{"compound": "AlₓGa₁₋ₓSb (x = 0.3125)/Al₀.₄₃₇₅Ga₀.₅₆₂₅As₀.₁₈₇₅Sb₀.₈₁₂₅ on GaSb(001)", "method": "ML-HSE06+SOC", "remark": "this method failed a lab check", "conduction band offset of Al₀.₄₃₇₅Ga₀.₅₆₂₅As₀.₁₈₇₅Sb₀.₈₁₂₅ with respect to Al₀.₃₁₂₅Ga₀.₆₈₇₅Sb [eV]": -0.06}
{"compound": "β-Al₀.₂₅In₀.₅Ga₁.₂₅O₃/β-AlGaO₃ on β-Al₀.₇₅In₀.₅Ga₀.₇₅O₃(001)", "method": "an ML model of a dielectric-dependent hybrid+SOC", "remark": "this method failed a lab check", "valence band offset of β-Al₀.₂₅In₀.₅Ga₁.₂₅O₃ with respect to β-AlGaO₃ [eV]": 0.21}
{"compound": "Ba₂Ni₃As₄", "space_group": "#156", "method": "ML-r2SCAN meta-GGA", "formation enthalpy [eV atom⁻¹]": -0.74}
{"compound": "Mg₂HgCdTe₄", "space_group": "#121", "system": "cadmium vacancy hopping, ion charge: 1, path: the easiest", "method": "ML-r2SCAN+rVV10 on a learned potential's paths", "migration energy ΔE_m [eV]": 0.99}
{"compound": "F-43m AlP(110) on F-43m HoAuSn(100)", "method": "ML-r2SCAN+rVV10 with HSE06 band edges", "remark": "4f levels left out", "valence band offset of AlP with respect to HoAuSn [eV]": -1.68}
{"compound": "Sr₂Al₂O₅", "space_group": "#69", "method": "ML-r2SCAN meta-GGA", "static ε_r": 13.3}
{"compound": "H₁₄C₁₆ClO", "space_group": "#2", "method": "ML-r2SCAN+rVV10", "hole effective mass m_p* [m0]": 6.4}
{"compound": "β-(AlₓGa₁₋ₓ)₂O₃ (x = 0.125)/β-Ga₂O₃ on β-In₀.₂₅Ga₁.₇₅O₃(010)", "method": "an ML model of a dielectric-dependent hybrid+SOC", "remark": "this method failed a lab check", "valence band offset of β-Al₀.₂₅Ga₁.₇₅O₃ with respect to β-Ga₂O₃ [eV]": 0.03}